Surrogate-model predictions for materials that may not exist (not simulated directly).

ML-r2SCAN+rVV10 run on Al3Sc(111) on Mo-ended Mo3Si(001) (A15 structure) (remark: this method failed a lab check) finished: W_sep = 3.2 J m⁻²
ML-r2SCAN+rVV10 run on Ca(111)/LiAlO2(100) (remark: this method failed a lab check) finished: W_sep = 0.6 J m⁻²
ML-r2SCAN+rVV10 run on Al(001)/Sr-terminated SrZrO3(010) (remark: this method failed a lab check) finished: W_sep = 1.1 J m⁻²
ML-r2SCAN+rVV10 run on Zr(0001) on V-ended V3Si(001) (A15 structure) (remark: this method failed a lab check) finished: W_sep = 4.0 J m⁻²
ML-r2SCAN+rVV10 run on Pb(001)/MgO(110) (remark: this method failed a lab check) finished: W_sep = 0.8 J m⁻²
ML-r2SCAN+rVV10 run on Cu3Au(111)/SrSnO3(001) (remark: this method failed a lab check) finished: W_sep = 1.4 J m⁻²
ML-r2SCAN+rVV10 run on Cd(0001)/LiCl(001) (remark: this method failed a lab check) finished: W_sep = 0.3 J m⁻²
ML-r2SCAN+rVV10 run on Bi(0001)/PbF2(110) (remark: this method failed a lab check) finished: W_sep = 0.2 J m⁻²
ML-r2SCAN+rVV10 run on Cd(0001)/Bi2O3(−101) (remark: this method failed a lab check) finished: W_sep = 0.5 J m⁻²
ML-r2SCAN+rVV10 run on Ga(010)/VSi-terminated V3Si(001) (remark: this method failed a lab check) finished: W_sep = 3.0 J m⁻²
ML-r2SCAN+rVV10 run on Fe(110)/V-terminated V2AlC(0001) (remark: this method failed a lab check) finished: W_sep = 5.3 J m⁻²
ML-r2SCAN+rVV10 run on Cr(110)/ZnF2(100) (remark: this method failed a lab check) finished: W_sep = 1.7 J m⁻²